Estimates from a network trained on simulations (not first-principles results):

Cs2NaHfOF5 (space group I4mm) by ML-r2SCAN → formation energy with spin-orbit coupling -3.38 eV/atom